Surrogate-model predictions for known or invented materials (not first-principles results).

At the ML-DD-r²SCANH with spin-orbit coupling level, SrCa3O4 (C2/m) shows an estimated electronic band gap of 6.47 eV.

According to ML-HSE06, MgMnTaO5 (C2/c) has an estimated electronic band gap of 3.26 eV.

According to ML-HSEsol, Mg6Zn7InO7Se7 (P1) has an estimated electronic band gap of 0.96 eV.

At the ML-HSE06 level, RuZnSb6 (C2/m) shows an estimated electronic band gap of 0.00 eV.

According to ML-HSE06, Li3Mn3O8 (R-3m) has an estimated electronic band gap of 0.00 eV.

According to ML-HSEsol, Ag2Te3O8 (P-1) has an estimated electronic band gap of 3.09 eV.

At the ML-HSE06 level, K2ThI2Br4 (I4/mmm) shows an estimated electronic band gap of 4.56 eV.

According to ML-HSE06, K4Rb8SbAs3O4 (P1) has an estimated electronic band gap of 1.27 eV.

According to ML-HSE06, Sr3OCl6 (P-3) has an estimated electronic band gap of 5.47 eV.

At the ML-HSE06 level, CdFe2H2F6 (C2/m) shows an estimated electronic band gap of 3.54 eV.

At the ML-HSE06 level, CuBe2UO6 (P21/c) shows an estimated electronic band gap of 3.21 eV.

At the ML-HSE06 with spin-orbit coupling level, BaMgCdP2 (P3m1) shows an estimated electronic band gap of 1.55 eV.